Estimates, from a fitted model

For each compound: ML-estimated Debye temperature [K]; ML-estimated energy of formation [eV per atom]
Cu<sub>2</sub>O<sub>0.99</sub>S<sub>0.01</sub>: 178, -0.59
LuCoP<sub>2</sub>: 402, -1.07
Ce<sub>6</sub>ZnSb<sub>15</sub>: 214, -0.80
Eu2Cr3Au9P7: 192, -0.42
Re<sub>3</sub>Si<sub>4</sub>N<sub>2</sub>: 465, -0.37
hexagonal Fe<sub>2</sub>Ge (P6<sub>3</sub>/mmc, No. 194): 345, -0.08
KCaZn<sub>3</sub>P<sub>3</sub>: 329, -0.69
Nd<sub>6</sub>Sc<sub>5</sub>V<sub>5</sub>O<sub>29</sub>: 444, -3.40